Estimates for ideal, clean interfaces

Compound & Method & Remark & Work of separation [J/m²] \\
\hline
film of Li (110) on β-silicon nitride-structured Si$_{3}$N$_{4}$ (10$\bar{1}$0) & surrogate r2SCAN+rVV10 & this method failed its lab check & 1.8 \\